Values estimated by a neural network for real and hypothetical materials (not first-principles results).

Q: What does ML-HSE06 give for orthorhombic Y₃Sc₉SnTe₂S₉ (Amm2)?
A: The predicted bandgap energy is 0.00 eV.

Task: estimate the ML-DD-RSH-CAM with spin-orbit coupling result for orthorhombic Hf₂Be₃ZnPdS₈ (Amm2).
Answer: predicted bandgap energy 1.40 eV

Task: estimate the ML-HSE06 result for orthorhombic RbInSnO₄ (Pnma).
Answer: predicted bandgap energy 3.32 eV

Task: estimate the ML-HSE06 result for MgRu4Al7 (C2).
Answer: predicted bandgap energy 0.05 eV

Task: estimate the ML-DD-r²SCANH result for rhombohedral Be₅ZnRu₂NO₁₁ (R3̄m).
Answer: predicted bandgap energy 1.14 eV

Task: estimate the ML-HSE06 result for triclinic Y₄SmMn₃O₁₂ (P1̄) (remark: 4f levels left out).
Answer: predicted bandgap energy 1.85 eV

Q: What does ML-HSE06 give for monoclinic SrZn (C2/m)?
A: The predicted bandgap energy is 0.00 eV.

Task: estimate the ML-HSE06 result for tetragonal CeY₃In₁₂Sb₆S₃₃ (P4/mmm).
Answer: predicted bandgap energy 1.46 eV